Neural-network predictions for real and hypothetical materials (not calculations):

ML-r²SCAN+rVV10 predicts that the VN(100)–1L HfSe2 interface has a work per unit area to rigidly separate the interface of 0.64 J/m2. ML-r²SCAN+rVV10 predicts that the NbC(100)–1L α-In2Se3 (octahedral In down) interface has a work per unit area to rigidly separate the interface of 0.87 J/m2. ML-r²SCAN+rVV10 gives the Rh(110)–1L InSe interface a work per unit area to rigidly separate the interface of 1.97 J/m2. ML-r²SCAN+rVV10 gives monolayer BiOCl on Ti(0001) a work per unit area to rigidly separate the interface of 5.40 J/m2. ML-r²SCAN+rVV10 predicts that monolayer Bi2Se3 on Sb(0001) has a work per unit area to rigidly separate the interface of 0.29 J/m2. ML-r²SCAN+rVV10 gives monolayer SnO on NiSi2(111) a work per unit area to rigidly separate the interface of 0.86 J/m2. ML-r²SCAN+rVV10 gives monolayer BiOCl on Tl(10-10) a work per unit area to rigidly separate the interface of 0.30 J/m2. ML-r²SCAN+rVV10 gives the Ni(100)–1L GeSe interface a work per unit area to rigidly separate the interface of 3.47 J/m2. ML-r²SCAN+rVV10 gives monolayer α-In2Se3 (tetrahedral In down) on ZrN(100) a work per unit area to rigidly separate the interface of 1.58 J/m2. ML-r²SCAN+rVV10 predicts that the TiSe2–1L PtSe2 interface has a work per unit area to rigidly separate the interface of 0.28 J/m2. ML-r²SCAN+rVV10 predicts that monolayer ZrS3 on CoSi2(111) has a work per unit area to rigidly separate the interface of 0.32 J/m2. ML-r²SCAN+rVV10 predicts that the 1T-TaS2–1L Bi2Te3 interface has a work per unit area to rigidly separate the interface of 0.28 J/m2. ML-r²SCAN+rVV10 gives monolayer BiOBr on Ni(111) a work per unit area to rigidly separate the interface of 0.53 J/m2. ML-r²SCAN+rVV10 gives the 1T-TaSe2–1L GaTe interface a work per unit area to rigidly separate the interface of 0.26 J/m2. ML-r²SCAN+rVV10 gives monolayer GaS on VN(100) a work per unit area to rigidly separate the interface of 0.49 J/m2. ML-r²SCAN+rVV10 gives the TaN(100)–1L PtS2 interface a work per unit area to rigidly separate the interface of 2.85 J/m2.